Output of a DFT surrogate for possibly hypothetical materials (not calculations)

the InP1−xSbx (x = 0.5)–AlxGa1−xSb (x = 0.25) heterointerface, (001) orientation, at the in-plane lattice constant of InP was studied in ML-HSE06+SOC (remark: this method failed a lab check), where its conduction band discontinuity ΔEc (positive if higher in Al0.25Ga0.75Sb) equals 0.6 eV.
Within ML-r²SCAN+rVV10 with HSE06 band edges, TiAl(101) on KTaO3(110) is found to have an n-type barrier height of -0.5 eV.
Within ML-r²SCAN+rVV10, C10H16B2Cl6P2 (space group Cmc2_1, orthorhombic) is found to have an effective mass of holes of 7 m₀.
Within ML-r²SCAN+rVV10, TiAl(101) on Nb2C(0001) (remark: this method failed a lab check) is found to have a separation work of 4.4 J m⁻².
Mg2Pd3As (space group R-3m, rhombohedral) was studied in ML-r2SCAN, where its predicted VBM–CBM gap equals 0.0 eV.
The (001) surface of Er3Sc6Te2Ru6Pt3 (space group I-4m2) was studied in ML-r2SCAN, where its work function equals 4.0 eV.
Within ML-r²SCAN+U, FeCo2NiP2O11 (space group P-1) is found to have a modulus of rigidity (G) of 64 GPa.
Within ML-r²SCAN with HSE06 band edges, GaAs(110) contacted by VB2 (remark: this method failed a lab check) is found to have an n-type barrier height of 0.5 eV.
Within ML-r2SCAN, non-crystalline (ZnO)0.547(WO3)0.211(GeO2)0.189(In2O3)0.053 (remark: a learned potential made the glass) is found to have a static relative permittivity of 12.
Within ML-r²SCANh, Tl4ZrTi2O8 (space group C2/m, monoclinic) is found to have a high-frequency dielectric constant ε∞ of 5.0.
Within ML-r2SCAN, a-Co83Cu5Si5B7 (remark: a learned potential made the glass; the modulus is about 15% above a fully relaxed glass's) is found to have a modulus of elasticity of 155 GPa.
ZnF2 (space group P4_2/mnm, tetragonal) (for T = 300 K) was studied in ML-r²SCAN+U, where its lattice thermal conductivity κl in the absence of isotopic disorder equals 8 W m-1 K-1.